Surrogate-model predictions (not first-principles results).

Formula	Space group	Theory	Result
SrGa2Sn3	C2/m	ML-r2SCAN meta-GGA	daylight through a 10 nm film 14 %
tetragonal KLi₂F₃	P4₂/n	ML-r2SCAN meta-GGA	r2SCAN gap without the coupling 7.9 eV